Approximate values: calculated results with some random noise added.

The approximate r²SCAN functional places the 2D migration barrier in the (1 0 0) plane for migration of the As interstitial in HfO2 (#14, monoclinic, 1- charge state) at 1.80 eV.
At the approximate HSE level, the Em along [0 1 0] for migration of the Hf_Ga–V_Ga pair in Ga2O3 (#12, β-phase, 2- charge state) (remark: r2SCAN's barrier changed by -0.35 eV from the smaller supercell to the larger, so it may not be converged in the cell's size) is about 2.6 eV.
Within approximate r²SCAN, the Em along [1 1 -1] for Ge migration by the interstitial mechanism in Y3Al5O12 (Ia-3d, garnet, charge +2) comes to about 0.90 eV.
The 2D migration barrier in the (0 0 1) plane for Al migration by the interstitial mechanism in La2O3 (P-3m1, hexagonal, charge +3) (remark: The lowest form distorts the whole of the smaller supercell, so paths through it had only the larger one's lighter search; The lowest form's or the saddle's largest moves, in the smaller cell and then in HSE06, add up to over 0.8 Å, so HSE06's value is less sure), according to approximate r²SCAN, is about 1.37 eV.
With approximate r²SCAN, the 2D migration barrier in the (0 0 1) plane for migration of the Sb interstitial in SnO (#129, tetragonal, 1- charge state) is about 0.7 eV.
Evaluating the energy barrier for three-dimensional migration for migration of the In interstitial in Si (#227, diamond-cubic, 1+ charge state) with approximate r²SCAN gives about 1.1 eV.
